Q: What does ML-HSE06 give for MgCu3Pt4O12 (Im-3)?
A: The shear modulus is 73 GPa.

Q: What does ML-r²SCAN give for Mg3Be2Cd4Hg3S12 (P21)?
A: The shear modulus is 22 GPa.

Q: What does ML-r²SCAN give for Ti9V6Ga10Mo15 (P63mc)?
A: The shear modulus is 79 GPa.

Task: estimate the ML-r2SCAN+rVV10 result for In4 S9 Sb2 (P-3c1).
Answer: shear modulus 23 GPa

Q: What does ML-r²SCAN give for Zr4MoC5 (C2/m)?
A: The shear modulus is 184 GPa.

Task: estimate the ML-r²SCAN result for Al1 Ir3 La2 Si4 (P-4m2).
Answer: shear modulus 54 GPa

Task: estimate the ML-r²SCAN result for Hf2TaTiInP7 (I-4m2).
Answer: shear modulus 76 GPa

Q: What does ML-r²SCAN give for Ca1 O8 Rb2 W2 (R-3m)?
A: The shear modulus is 17 GPa.

Q: What does ML-r²SCAN give for Ba1 Pd1 Sn1 (P21/c)?
A: The shear modulus is 17 GPa.

Task: estimate the ML-r²SCAN result for Ir2 Rh1 Sr2 (Immm).
Answer: shear modulus 43 GPa

Task: estimate the ML-r²SCAN result for Ta2Ti6Fe9Ni16Ag2Hg (I-4m2).
Answer: shear modulus 62 GPa

Task: estimate the ML-r²SCAN result for B1 Co1 In1 Ir1 Sn4 (Cmmm).
Answer: shear modulus 45 GPa